Machine-learning estimates (not calculations).

ML-r²SCAN run on BaLaAuGe3 (space group Fmmm) finished: interband imaginary permittivity ε″ at 1.5 eV = 16
ML-r²SCAN run on Sc3RuGa3Si2 (space group P-62m) finished: interband imaginary permittivity ε″ at 1.5 eV = 20
ML-r²SCAN run on ordered Hf0.4Zr0.6B2 (space group P6/mmm) finished: interband imaginary permittivity ε″ at 1.5 eV = 24
ML-r²SCAN run on Nb4InTe2Sb (space group P-6m2) finished: interband imaginary permittivity ε″ at 1.5 eV = 22
ML-r²SCAN run on La5RuPd4 (space group I4/m) finished: interband imaginary permittivity ε″ at 1.5 eV = 21
ML-r²SCAN run on Sr3Zn4Pd4 (space group C2/m) finished: interband imaginary permittivity ε″ at 1.5 eV = 17
ML-r²SCAN run on Ce5Ru3Al2 (space group R3m) finished: interband imaginary permittivity ε″ at 1.5 eV = 31
ML-r²SCAN run on Pd4Al5 (space group Cmmm) finished: interband imaginary permittivity ε″ at 1.5 eV = 7
ML-r²SCAN run on La4Zn7Ge6 (space group C2/m) finished: interband imaginary permittivity ε″ at 1.5 eV = 27
ML-r²SCAN run on Zn2CoNiPt4 (space group P6/mmm) finished: interband imaginary permittivity ε″ at 1.5 eV = 32
ML-r²SCAN run on Ca4Ni3Sn (space group Pbca) finished: interband imaginary permittivity ε″ at 1.5 eV = 17
ML-r²SCAN run on Zr2RhAl3 (space group R-3m) finished: interband imaginary permittivity ε″ at 1.5 eV = 27